ML-r²SCAN predicts that the (100) surface of BaSiF6 (Fm-3m) has a valence band maximum below the vacuum level of 9.23 eV.